Machine-learning estimates, not calculations

With ML-r²SCAN+rVV10, we obtain for the TiGe2(010)/InP(111)B interface (remark: this method failed a lab check: work of separation) a work of separation of 1.39 J/m².
Calculations on the Pd4S(001)/ScAlN2(110) [wurtzite (10-10)] interface with ML-r²SCAN+rVV10 (remark: this method failed a lab check: work of separation) yield a work of separation of 2.31 J/m².